Formula & Symmetry & System & Functional & Remark & Result \\
\hline
ordered Ba0.5Ca2.5P2 & No. 164 & - & ML-r2SCAN and r2SCAN+rVV10 & - & static dielectric constant 16 \\
ordered Na0.8Li0.2F & No. 156 & - & ML-GW (G0W0@r2SCAN) & - & predicted band gap Eg 10.5 eV \\
TiSnO4 & No. 109 & Nb-for-Ti substitution & ML-HSE06 & further charges may be stable & ε(+1/0) − Ev 3.0 eV \\
amorphous SiO2/HfO2 with an oxide layer of 75% Nd and 25% Ag & - & - & ML-r2SCAN & a learned potential made the glass; this method failed a lab check; the HfO2 is largely crystalline & Vth change -0.78 V \\
face-centered cubic platinum & - & dilute-limit Mn incorporation & ML-r2SCAN & - & solution energy relative to the elemental solute -2.2 eV \\
non-crystalline Al0.68Hf0.32O1.378N0.188 & - & - & ML-r2SCAN+rVV10 & a learned potential made the glass & density ρ 5.7 g/cc \\
Mg2Au4ZnSn & No. 62 & - & ML-r2SCAN & - & free-carrier plasma frequency 5.9 eV \\
MgNi2Si2 & I4/mmm & (103) surface & ML-r2SCAN & - & vacuum work function 4.4 eV \\
Ag2Si2RhO6 & No. 12 & - & ML-r2SCAN+U & - & bulk modulus B 109 GPa \\
Rb3PaS8 & I-42m & (102) surface & ML-r2SCAN & - & E_surf 0.2 J/m² \\
cubic AlAs(110) on a monoclinic GaTe(20-1) substrate & - & - & ML-r2SCAN+rVV10 & this method failed a lab check & interface separation energy 0.2 J/m² \\
Rh5SnB2 & Immm & B and Rh on each other's sites, charge: 0 & ML-r2SCAN & - & E_f (close antisite pair) 3.7 eV \\
NiTi4V7O28 & No. 146 & (0001) surface plane & ML-r2SCAN & - & ionization potential (IP) 8.4 eV \\
CaAl2 & No. 140 & (110) surface plane & an ML model of the study of adsorption in HSE06 (starting from r2SCAN's structures) & - & adsorption energy E_ads of OH calculated with the HSE06 hybrid functional -1.7 eV \\
P63/mmc Hf3Al3C5(0001) on Fm-3m CaS(100) & - & - & ML-r2SCAN+rVV10 & this method failed a lab check & interface separation energy 0.9 J/m² \\
Cs2SnTe3 & No. 14 & antisite Cs on the Te sublattice & ML-r2SCAN+rVV10 with HSE06 band edges & further charges may be stable & ε(+1/0) − Ev 1.0 eV \\